Estimated by a model fitted to DFT

Formula  Space group  Case  Method  Remark  Result
4H-silicon carbide  -  Al dopant on a Si site complexed with a Bi dopant on a C site (Al_Si–Bi_C)  surrogate HSE06  shallow levels aren't counted  charge-state transition level (2+/+) referenced to the VBM 0.05 eV
hafnium oxide (HfO2)  Pca21  Ca dopant on a Hf site complexed with a Sr dopant on a Hf site (Ca_Hf–Sr_Hf)  ML-predicted HSE06  -  binding energy of the complex for Ca_Hf²⁻ + Sr_Hf⁰ → (Ca_Hf-Sr_Hf)²⁻ (positive if bound) 0.65 eV